Machine-learning estimates, not calculations

formula, method, remark, W_sep [J m⁻²]
MgAl2Se4 (0001) covered by K2S (111), ML-r2SCAN+rVV10, -, 0.17
Pm-3m Sc3InN(110) on Cmcm FeAl6(001), ML-r2SCAN+rVV10, -, 2.42
AlNbO4 (20-1) covered by YH2 (111), ML-r2SCAN+rVV10, this method failed a lab check: work of separation, 0.63
NiAl (110) covered by AuSn4 (110), ML-r2SCAN+rVV10, -, 1.86
P63/mmc Co(0001) on Pm-3m TbHg(100), ML-r2SCAN+rVV10, -, 3.46
Fm-3m Ir(111) on Pm-3m TaIr3(110), ML-r2SCAN+rVV10, -, 5.09
hexagonal GaN (11-20) covered by cubic ZnS (110), ML-r2SCAN+rVV10, -, 0.64
Ti8Se3 (20-1) covered by Cu (111), ML-r2SCAN+rVV10, -, 3.56